These calculated values have been blurred a little, so none is exact.

Within the approximate r2SCAN+rVV10 with HSE06 band edges approximation, the valence offset (film less substrate) for Pnma LaGaO3(001) on P-4m2 CdZnTe2(100) [zincblende (110)] takes the value about -2.5 eV.
For Fm-3m MgSe(100) on P-3m1 SnSe2(0001), the valence offset (film less substrate) at the approximate r2SCAN+rVV10 with HSE06 band edges level of theory is about 0.23 eV.
For the valence offset (film less substrate) for F-43m TaRuSb(110) on I-42d ZnSnSb2(110), the approximate r2SCAN+rVV10 with HSE06 band edges value is about 0.0 eV.
Question: For RbCl(110) deposited on SiC(110) [F-43m], what is the valence offset (film less substrate) in approximate r2SCAN+rVV10 with HSE06 band edges? Answer: about -3.3 eV.
For SiGe(110) deposited on ZnAl2O4(110), the valence offset (film less substrate) at the approximate r2SCAN+rVV10 with HSE06 band edges level of theory is about 3.75 eV.
In this work, the valence offset (film less substrate) for La2O2S(0001) deposited on Pd3P2S8(0001) at the approximate r2SCAN+rVV10 with HSE06 band edges level is 1.4 eV.
When LaGaO3(100) deposited on CdTe(110) is treated with approximate r2SCAN+rVV10 with HSE06 band edges, the valence offset (film less substrate) is about -2.27 eV.
With approximate r2SCAN+rVV10 with HSE06 band edges, the valence offset (film less substrate) for Er2O2Se(01-11) deposited on CaGa4O7(110) (remark: 4f levels left out) is 2.14 eV.
Q: What is the approximate r2SCAN+rVV10 with HSE06 band edges valence offset (film less substrate) for F-43m GaP(110) on F-43m GaAs(110)? A: -0.64 eV.
For monoclinic HfZrO4(001) [ferroelectric hafnia (100)] deposited on Sb2Te3(0001), approximate r2SCAN+rVV10 with HSE06 band edges gives the valence offset (film less substrate) as about -3.60 eV.
